Estimated by a model fitted to DFT

surrogate r²SCAN+rVV10 gives MgPd (111) (Pm-3m) deposited on GaSe (0001) (P-6m2) (remark: this method failed a lab check: work of separation) a W_sep of 0.86 J m⁻². surrogate r²SCAN+rVV10 gives Nb3B2 (100) (P4/mbm) deposited on CuTe (001) (Pmmn) a W_sep of 2.39 J m⁻². surrogate r²SCAN+rVV10 gives I41/amd WB(001) on P213 PtAl(100) a W_sep of 3.32 J m⁻². surrogate r²SCAN+rVV10 predicts that WC (10-10) (P-6m2) deposited on Co2MnSi (110) (Fm-3m) has a W_sep of 4.35 J m⁻².